## InAs0.125P0.875–Ga0.6875Al0.3125As0.75Sb0.25 heterointerface on a (110) In0.1875Ga0.8125As substrate
ML-HSE06 with spin–orbit coupling results
remark: this method failed a lab check
CBO (Ga0.6875Al0.3125As0.75Sb0.25 relative to InAs0.125P0.875): 0.40 eV

## In0.75Ga0.25As–In0.625Al0.375As heterointerface on a (001) InP substrate
ML-HSE06 with spin–orbit coupling results
remark: this method failed a lab check
CBO (In0.625Al0.375As relative to In0.75Ga0.25As): 0.47 eV

## Si0.46875Ge0.53125–Si0.25Ge0.75 heterointerface on a (110) Si0.875Ge0.125 substrate
ML-HSE06 with spin–orbit coupling results
remark: this method failed a lab check
CBO (Si0.25Ge0.75 relative to Si0.46875Ge0.53125): 0.02 eV

## In0.3125Al0.6875As0.5Sb0.5–In0.875Al0.125P heterointerface on a (001) Hg0.4375Mg0.5625Se substrate
ML-HSE06 with spin–orbit coupling results
remark: this method failed a lab check
CBO (In0.875Al0.125P relative to In0.3125Al0.6875As0.5Sb0.5): -0.56 eV

## In0.625Ga0.375As0.5625Sb0.4375–In0.1875Al0.8125As0.625Sb0.375 heterointerface on a (001) GaSb substrate
ML-HSE06 with spin–orbit coupling results
remark: this method failed a lab check
CBO (In0.1875Al0.8125As0.625Sb0.375 relative to In0.625Ga0.375As0.5625Sb0.4375): 0.83 eV

## magnesium sulfide–In0.4375Al0.5625As0.75P0.25 heterointerface on a (001) AlP substrate
ML-HSE06 with spin–orbit coupling results
remark: this method failed a lab check
CBO (In0.4375Al0.5625As0.75P0.25 relative to MgS): -0.36 eV

## Ge/In0.125Al0.875P0.625Sb0.375 on GaAs(001)
ML-HSE06 with spin–orbit coupling results
remark: this method failed a lab check
CBO (In0.125Al0.875P0.625Sb0.375 relative to Ge): -0.11 eV

## In0.5625Al0.0625Ga0.375As/Al0.5625Ga0.4375As0.4375Sb0.5625 on InP(001)
ML-HSE06 with spin–orbit coupling results
remark: this method failed a lab check
CBO (Al0.5625Ga0.4375As0.4375Sb0.5625 relative to In0.5625Al0.0625Ga0.375As): 1.01 eV

## In0.875Ga0.125As0.625P0.375–In0.25Ga0.75As0.75Sb0.25 heterointerface on a (001) InP substrate
ML-HSE06 with spin–orbit coupling results
remark: this method failed a lab check
CBO (In0.25Ga0.75As0.75Sb0.25 relative to In0.875Ga0.125As0.625P0.375): 0.13 eV

## indium phosphide–In0.625Ga0.375As0.9375Sb0.0625 heterointerface on a (001) In0.6875Ga0.3125As substrate
ML-HSE06 with spin–orbit coupling results
remark: this method failed a lab check
CBO (In0.625Ga0.375As0.9375Sb0.0625 relative to InP): -0.41 eV

## Al0.8125Ga0.1875P–Al0.875Ga0.125P heterointerface on a (001) GaP substrate
ML-HSE06 with spin–orbit coupling results
remark: this method failed a lab check
CBO (Al0.875Ga0.125P relative to Al0.8125Ga0.1875P): -0.04 eV

## In0.125Al0.625Ga0.25N/Al0.875Ga0.125N on GaN(0001)
ML-HSE06 with spin–orbit coupling results
remark: this method failed a lab check
CBO (Al0.875Ga0.125N relative to In0.125Al0.625Ga0.25N): 0.82 eV

## GaAs/In0.1875Al0.8125As on InP(001)
ML-HSE06 with spin–orbit coupling results
remark: this method failed a lab check
CBO (In0.1875Al0.8125As relative to GaAs): 0.53 eV

## Hg0.625Zn0.375Te–magnesium telluride heterointerface on a (110) CdTe substrate
ML-HSE06 with spin–orbit coupling results
remark: this method failed a lab check
CBO (MgTe relative to Hg0.625Zn0.375Te): 1.65 eV

## In0.3125Ga0.6875P/In0.125Al0.3125Ga0.5625As0.875Sb0.125 on GaAs(001)
ML-HSE06 with spin–orbit coupling results
remark: this method failed a lab check
CBO (In0.125Al0.3125Ga0.5625As0.875Sb0.125 relative to In0.3125Ga0.6875P): -0.08 eV

## In0.8125Al0.1875P/In0.5Al0.5As0.0625P0.9375 on InP(001)
ML-HSE06 with spin–orbit coupling results
remark: this method failed a lab check
CBO (In0.5Al0.5As0.0625P0.9375 relative to In0.8125Al0.1875P): 0.11 eV

## AlAs0.5625Sb0.4375–Al0.4375Ga0.5625As0.25Sb0.75 heterointerface on a (001) GaAs substrate
ML-HSE06 with spin–orbit coupling results
remark: this method failed a lab check
CBO (Al0.4375Ga0.5625As0.25Sb0.75 relative to AlAs0.5625Sb0.4375): 0.17 eV

## indium arsenide–In0.5Ga0.5P heterointerface on a (110) Ge substrate
ML-HSE06 with spin–orbit coupling results
remark: this method failed a lab check
CBO (In0.5Ga0.5P relative to InAs): 0.76 eV

## In0.5Al0.5P–In0.5625Al0.4375As heterointerface on a (001) GaAs substrate
ML-HSE06 with spin–orbit coupling results
remark: this method failed a lab check
CBO (In0.5625Al0.4375As relative to In0.5Al0.5P): -0.11 eV

## In0.625Al0.375As0.6875P0.3125–Al0.1875Ga0.8125As0.375P0.625 heterointerface on a (001) InP substrate
ML-HSE06 with spin–orbit coupling results
remark: this method failed a lab check
CBO (Al0.1875Ga0.8125As0.375P0.625 relative to In0.625Al0.375As0.6875P0.3125): 0.00 eV

## In0.8125Ga0.1875As0.0625P0.9375–InAs0.4375P0.5625 heterointerface on a (001) InP substrate
ML-HSE06 with spin–orbit coupling results
remark: this method failed a lab check
CBO (InAs0.4375P0.5625 relative to In0.8125Ga0.1875As0.0625P0.9375): -0.21 eV

## Si0.5625Ge0.4375/Si0.03125Ge0.96875 on Si0.625Ge0.375(001)
ML-HSE06 with spin–orbit coupling results
remark: this method failed a lab check
CBO (Si0.03125Ge0.96875 relative to Si0.5625Ge0.4375): 0.24 eV

## ZnSe/GaAs0.375P0.3125Sb0.3125 on GaAs(110)
ML-HSE06 with spin–orbit coupling results
remark: this method failed a lab check
CBO (GaAs0.375P0.3125Sb0.3125 relative to ZnSe): 0.15 eV

## In0.3125Al0.3125Ga0.375N–Mg0.1875Zn0.8125O heterointerface on a (10−10) GaN substrate
ML-HSE06 with spin–orbit coupling results
remark: this method failed a lab check
CBO (Mg0.1875Zn0.8125O relative to In0.3125Al0.3125Ga0.375N): 0.31 eV